Estimates, from a fitted model

Columns: ML-estimated formation enthalpy [eV/atom]; ML-estimated thermal conductivity κ [W/(cm K)]; ML-estimated Debye temperature [K]; ML-estimated shear modulus [GPa]
MgEu3Cl8 is -2.63 0.011 221 16
NaTiH2BaO5 is -2.42 0.014 376 29
LuSi (#225) is -0.86 0.25 349 74
DyFeS3 is -1.45 0.017 303 38
Tl3O is -0.41 0.045 102 10
YN3 is -0.56 0.10 418 44
NaCl-type CeC is -0.48 0.12 296 44
SrH6SO7 is -1.59 0.011 347 14
Al5H9 is 0.01 0.19 455 18
Dy10Tl3 is -0.35 0.066 168 25
Ca2CuSi2O7 (#113) is -2.94 0.032 483 38
VPd is -0.20 0.36 398 90
SmRu2I9 is -0.65 0.0063 120 8
AsO is -1.04 0.037 219 11
Sr3Se4 is -1.93 0.012 226 21
CuAg2Cl4 is -0.70 0.0049 152 7.2
PRhO4 is -1.79 0.12 485 60
Ge4Au (#41) is 0.05 0.18 240 28
Rb2NaNdCl6 is -2.43 0.008 192 10
K2BaH4SeO7 is -1.65 0.010 275 13
MgCrI5 is -0.80 0.0079 141 10
Bi2Mg4S9 is -0.97 0.013 266 24
Sc2Se2O is -2.54 0.028 329 41
Fe2.07Cu0.92Se0.24S3.76 is -0.52 0.033 347 34